Surrogate-model predictions

zinc-blende SiGe (space group F-43m), beryllium–vacancy complex (Be_Ge–V_Si), ordered alloy / surrogate HSE06 / pairing energy (> 0 is attractive) for (Be_Ge–V_Si)⁻ from Be_Ge²⁻ + V_Si⁺: 1.03 eV
monoclinic HfO2 (space group P21/c), interstitial Co next to interstitial Li / surrogate HSE06 / pairing energy (> 0 is attractive) for (Co_i–Li_i)⁺ from Co_i⁰ + Li_i⁺: 0.15 eV
zinc-blende ZnS, iodine–hydrogen complex (I_S–H_i) / surrogate HSE06 / pairing energy (> 0 is attractive) for (I_S–H_i)⁰ from I_S⁺ + H_i⁻: 0.89 eV
cubic diamond (carbon), lanthanum–magnesium complex (La_C–Mg_C) / ML-predicted HSE06 / pairing energy (> 0 is attractive) for neutral defects: 7.1 eV
wurtzite aluminum nitride, phosphorus–selenium complex (P_N–Se_N) / ML-estimated HSE06 / pairing energy (> 0 is attractive) for Fermi energy at the valence band edge: -0.46 eV
4H-SiC (space group P63mc), N on C's site next to Sb on C's site / ML-predicted HSE06 / pairing energy (> 0 is attractive) for (N_C–Sb_C)⁰ from N_C⁺ + Sb_C⁺ + 2 e⁻: 0.56 eV
beta-silicon nitride, carbon–zirconium complex (C_Si–Zr_Si) / surrogate HSE06 / pairing energy (> 0 is attractive) for neutral defects: 0.73 eV
α-gallium nitride, chlorine–manganese complex (Cl_N–Mn_Ga) / ML-estimated HSE06 / pairing energy (> 0 is attractive) for Fermi energy at the conduction band edge: 1.19 eV
anatase titanium dioxide (space group I4_1/amd), fluorine–sodium complex (F_O–Na_i) / ML-estimated HSE06 / pairing energy (> 0 is attractive) for neutral defects: -0.11 eV
diamond-cubic germanium (space group Fd-3m), fluorine–indium complex (F_Ge–In_Ge) / estimated HSE06 / pairing energy (> 0 is attractive) for Fermi energy at mid-gap: 1.52 eV
hexagonal La2O3 (space group P-3m1), S on O's site next to Ti on La's site / estimated HSE06 / pairing energy (> 0 is attractive) for (S_O–Ti_La)³⁺ from S_O²⁺ + Ti_La⁺: 0.8 eV
beta-Ga2O3 (space group C2/m), Fe on Ga's site next to Nb on Ga's site / estimated HSE06 / pairing energy (> 0 is attractive) for Fermi level at the host's own trapped hole's level: -0.3 eV
zinc-blende gallium phosphide (space group F-43m), carbon–sodium complex (C_P–Na_i) / surrogate HSE06 / pairing energy (> 0 is attractive) for neutral defects: 2.68 eV
cubic indium oxide, lutetium–zirconium complex (Lu_In–Zr_In) / ML-estimated HSE06 / pairing energy (> 0 is attractive) for neutral defects: 0.06 eV
alpha-quartz silica (space group P3_221), tin–tin complex (Sn_Si–Sn_Si) / estimated HSE06 / pairing energy (> 0 is attractive) for neutral defects: -0.15 eV
θ-alumina (space group C2/m), silver–boron complex (Ag_Al–B_Al) / ML-HSE06 / pairing energy (> 0 is attractive) for Fermi energy at the valence band edge: 0.28 eV
monoclinic zirconia, nitrogen–potassium complex (N_O–K_i) / estimated HSE06 / pairing energy (> 0 is attractive) for neutral defects: 3.99 eV
c-silicon, indium–zinc complex (In_Si–Zn_Si) / surrogate HSE06 / pairing energy (> 0 is attractive) for (In_Si–Zn_Si)⁻ from In_Si⁻ + Zn_Si⁰: 1.09 eV
tetragonal tin monoxide, lutetium–nitrogen complex (Lu_Sn–N_O) / surrogate HSE06 / pairing energy (> 0 is attractive) for (Lu_Sn–N_O)⁻ from Lu_Sn⁻ + N_O⁻ + h⁺: 0 eV
wurtzite zinc oxide, gallium–molybdenum complex (Ga_Zn–Mo_Zn) / ML-estimated HSE06 / pairing energy (> 0 is attractive) for (Ga_Zn–Mo_Zn)⁺ from Ga_Zn⁺ + Mo_Zn⁺ + e⁻: -0.26 eV
2H-WS2 (space group P63/mmc), Ge on W's site next to Te on S's site / ML-predicted HSE06 / pairing energy (> 0 is attractive) for (Ge_W–Te_S)⁻ from Ge_W⁻ + Te_S⁰: 0.15 eV
zinc-blende aluminum arsenide (space group F-43m), manganese–oxygen complex (Mn_Al–O_i) / ML-estimated HSE06 / pairing energy (> 0 is attractive) for neutral defects: 0.36 eV
zinc-blende gallium arsenide (space group F-43m), fluorine–chromium complex (F_As–Cr_i) / ML-HSE06 / pairing energy (> 0 is attractive) for (F_As–Cr_i)²⁺ from F_As⁺ + Cr_i⁺: 0.66 eV
h-boron nitride, germanium–hafnium complex (Ge_B–Hf_B) / ML-predicted HSE06 / pairing energy (> 0 is attractive) for (Ge_B–Hf_B)²⁺ from Ge_B⁺ + Hf_B⁺: -0.71 eV